Surrogate-model predictions

{"formula": "Pd(001) on ZnTiO3(10−14) (ilmenite type)", "xc": "surrogate r2SCAN+rVV10", "remark": "this method failed a lab check: a work of adhesion's change between two substrates", "work of separation [J/m²]": 1.24}
{"formula": "AuSn(0001)/MgCu2(111) interface", "xc": "surrogate r2SCAN+rVV10", "work of separation [J/m²]": 2.73}
{"formula": "MgCu2(110)/Ca3AsN(100) interface", "xc": "surrogate r2SCAN+rVV10", "remark": "this method failed a lab check: work of separation", "work of separation [J/m²]": 2.09}
{"formula": "Hf3AlN(010)/TmTl(110) interface", "xc": "surrogate r2SCAN+rVV10", "work of separation [J/m²]": 2.92}